Machine-learning estimates for real and hypothetical materials (not simulated directly)

Task: estimate the ML-r²SCAN result for a-(HfO₂)₀.₅₀₉(La₂O₃)₀.₁₈₃(ZrO₂)₀.₃₀₈ (remark: a learned potential made the glass).
Answer: total dielectric constant (electronic + ionic) 22.3

Q: What does ML-r²SCAN give for a-(HfO₂)₀.₆₈₄(Y₂O₃)₀.₁₇₁(Ta₂O₅)₀.₁₄₅ (remark: a learned potential made the glass)?
A: The total dielectric constant (electronic + ionic) is 19.5.

Q: What does ML-r²SCAN give for a-(TeO₂)₀.₆₂₂(MgO)₀.₂₆₇(Al₂O₃)₀.₁₁₁ (remark: a learned potential made the glass)?
A: The total dielectric constant (electronic + ionic) is 13.8.

Q: What does ML-r²SCAN give for a-(Ta₂O₅)₀.₃₄₂(B₂O₃)₀.₃₂₅(ZrO₂)₀.₂₈₃(SrO)₀.₀₅ (remark: a learned potential made the glass)?
A: The total dielectric constant (electronic + ionic) is 12.7.

Task: estimate the ML-r²SCAN result for a-Ta₉₇N₃ (ρ = 2.264 g/cm³) (remark: a learned potential made the glass).
Answer: total dielectric constant (electronic + ionic) 17.4

Q: What does ML-r²SCAN give for a-La₀.₅₈Mg₀.₄₂O₀.₆₃₂N₀.₄₃₉ (remark: a learned potential made the glass)?
A: The total dielectric constant (electronic + ionic) is 24.2.

Task: estimate the ML-r²SCAN result for amorphous Zn56Ge28W16 oxide (remark: a learned potential made the glass).
Answer: total dielectric constant (electronic + ionic) 11.2

Task: estimate the ML-r²SCAN result for a-Hf₀.₇La₀.₃O₁.₂₃₃N₀.₄₁₁ (remark: a learned potential made the glass).
Answer: total dielectric constant (electronic + ionic) 23.2

Task: estimate the ML-r²SCAN result for a-Sn₃₆Ge₃Te₂₅S₃₆ (remark: a learned potential made the glass).
Answer: total dielectric constant (electronic + ionic) 32.7

Task: estimate the ML-r²SCAN result for a-(TiO₂)₀.₆₉₃(Al₂O₃)₀.₃₀₇ (remark: a learned potential made the glass).
Answer: total dielectric constant (electronic + ionic) 18.2

Task: estimate the ML-r²SCAN result for a-(P₂O₅)₀.₄₈₁(SiO₂)₀.₄₄₄(CaO)₀.₀₇₄ (remark: a learned potential made the glass).
Answer: total dielectric constant (electronic + ionic) 4.76

Q: What does ML-r²SCAN give for amorphous Hf59Ta41 oxynitride with 39% N (remark: a learned potential made the glass)?
A: The total dielectric constant (electronic + ionic) is 24.4.

Q: What does ML-r²SCAN give for a-Zr₀.₅₈Sr₀.₃₄Si₀.₀₈O₁.₅₃₉N₀.₀₈₁ (remark: a learned potential made the glass)?
A: The total dielectric constant (electronic + ionic) is 17.3.

Task: estimate the ML-r²SCAN result for a-(La₂O₃)₀.₆₃₉(BaO)₀.₃₆₁ (remark: a learned potential made the glass).
Answer: total dielectric constant (electronic + ionic) 23.3

Task: estimate the ML-r²SCAN result for amorphous C58Co42 oxide (remark: a learned potential made the glass).
Answer: total dielectric constant (electronic + ionic) 7.33

Task: estimate the ML-r²SCAN result for amorphous Si38N39H13C10 at 2.235 g/cm³ (remark: a learned potential made the glass).
Answer: total dielectric constant (electronic + ionic) 6.89

Q: What does ML-r²SCAN give for amorphous Al52Hf24Zr12Y12 oxide (remark: a learned potential made the glass)?
A: The total dielectric constant (electronic + ionic) is 14.3.

Task: estimate the ML-r²SCAN result for a-Si₀.₇Ba₀.₃O₀.₆₄₈N₀.₇₀₂ (remark: a learned potential made the glass).
Answer: total dielectric constant (electronic + ionic) 10.4

Q: What does ML-r²SCAN give for amorphous Ge67Au33 oxide (remark: a learned potential made the glass)?
A: The total dielectric constant (electronic + ionic) is 8.2.

Q: What does ML-r²SCAN give for a-(Al₂O₃)₀.₆₂₆(GeO₂)₀.₃₄₁(SiO₂)₀.₀₃₃ (remark: a learned potential made the glass)?
A: The total dielectric constant (electronic + ionic) is 8.8.

Task: estimate the ML-r²SCAN result for a-(GeO₂)₀.₉₆₉(La₂O₃)₀.₀₃₁ (remark: a learned potential made the glass).
Answer: total dielectric constant (electronic + ionic) 6.92

Task: estimate the ML-r²SCAN result for amorphous Nb36Ge29Si20Ta15 oxide (remark: a learned potential made the glass).
Answer: total dielectric constant (electronic + ionic) 10.6

Q: What does ML-r²SCAN give for a-(Al₂O₃)₀.₃₁₆(SiO₂)₀.₃₁₆(CaO)₀.₂₂₄(TiO₂)₀.₁₄₅ (remark: a learned potential made the glass)?
A: The total dielectric constant (electronic + ionic) is 8.6.

Task: estimate the ML-r²SCAN result for a-(SnO₂)₀.₆₅₈(Al₂O₃)₀.₂₂₁(Ga₂O₃)₀.₁₂₁ (remark: a learned potential made the glass).
Answer: total dielectric constant (electronic + ionic) 12.4